Values estimated by a neural network for materials that may not exist

* Pd (111) on top of orthorhombic perovskite-structured NaTaO₃ (010): ML-r2SCAN+rVV10 with HSE06 band edges n-type Schottky barrier 1.05 eV
* Ni (001) on top of SnO2-terminated cubic perovskite-structured BaSnO₃ (001): ML-r2SCAN+rVV10 with HSE06 band edges n-type Schottky barrier 0.00 eV